Neural-network predictions (not calculations).

Calculations on P6/mmm LaGa2(0001) on I-42m Cu2ZnGeS4(001) with ML-r2SCAN+rVV10 with HSE06 band edges (remark: this method failed a lab check) yield an electron barrier of 0.75 eV.